These calculated values have been blurred a little, so none is exact.

At the approximate r2SCAN (VASP, relaxed) level, the shift of the electron barrier for P-doped a-Ti0.50(Si,Ge)0.50/Si0.5Ge0.5 contact sample 3 (dopant on Si site 2, plane 2, coordination: 2 Ge + 2 Si) is -0.05 eV.
As for an amorphous Co0.50Si0.50 contact on Si (sample 1) with B at void site 1 of the film, next to 1 Co and 3 Si atoms, the shift of the electron barrier with approximate HSE06+SOC comes out at 0.19 eV.
Question: For the antimony impurity in a cavity of the amorphous Ti0.50(Si,Ge)0.50 overlayer at its contact with the Si0.5Ge0.5 substrate (site 1, neighbouring 1 Ti, 4 Ge and 5 Si, sample 14), what is the shift of the electron barrier in approximate HSE06+SOC? Answer: about 0.4 eV.
The shift of the electron barrier for Ga for Si in plane 2 (site 3, with 2 Ge and 2 Si as neighbours) at a contact of amorphous Ti0.50(Si,Ge)0.50 on Si0.5Ge0.5, wide sample 6, according to approximate HSE06 (VASP, unrelaxed), is 0.2 eV.
When Ga-doped a-Ti0.33(Si,Ge)0.67/Si0.5Ge0.5 contact sample 4 (dopant on Si site 2, plane 3, coordination: 1 Ge + 3 Si) is treated with approximate HSE06 (VASP, unrelaxed, k points: 2), the shift of the electron barrier is about 0.64 eV.
According to approximate HSE06 (VASP, unrelaxed), the shift of the electron barrier for substitutional B on Ge site 3 (4 Ti and 3 Si neighbors) in the amorphous Ti0.50(Si,Ge)0.50 contact film on Si0.5Ge0.5 (wide sample 3) equals 0.18 eV.
Within the approximate HSE06+SOC approximation, the shift of the electron barrier for the aluminum dopant replacing germanium at site 3 of atomic plane 3 (coordinated by 2 Ge and 2 Si) at the interface between Si0.5Ge0.5 and amorphous Ti0.50(Si,Ge)0.50, sample 10 takes the value about 0.4 eV.
The approximate r2SCAN (VASP, relaxed) result for the shift of the electron barrier of B for Si in the film (site 4, with 3 Ti, 1 Ge and 2 Si as neighbours) at a contact of amorphous Ti0.50(Si,Ge)0.50 on Si0.5Ge0.5, wide sample 9 is -0.07 eV.
Applied to In for Si in plane 2 (site 4, with 3 Ti and 2 Si as neighbours) at a contact of amorphous Ti0.50Si0.50 on Si, sample 11, approximate r2SCAN (VASP, relaxed, spin orbit: False) gives the shift of the electron barrier as about -0.08 eV.
For the shift of the electron barrier of Se-doped a-Ti0.50Ge0.50/Ge contact sample 1 (dopant on Ge site 3, layer 1, coordination: 2 Ti + 3 Ge), approximate r2SCAN (VASP, relaxed) yields about 0.0 eV.
Approximate r2SCAN (VASP, relaxed, k points: 4, spin orbit: False) | In for Si in plane 5 (site 3, with 4 Si as neighbours) at a contact of amorphous Ti0.50Si0.50 on Si, sample 8 | shift of the electron barrier | 0.48 eV
With approximate HSE06+SOC, the shift of the electron barrier for C for Si in plane 1 (site 2, with 3 Hf and 3 Si as neighbours) at a contact of amorphous Hf0.50Si0.50 on Si, sample 3 is about 0.08 eV.
The predicted shift of the electron barrier for the phosphorus impurity in a cavity of the amorphous Ti0.50(Si,Ge)0.50 overlayer at its contact with the Si0.5Ge0.5 substrate (site 2, neighbouring 2 Ti, 3 Ge and 2 Si, sample 21), using approximate r2SCAN (VASP, relaxed), is about 0.2 eV.
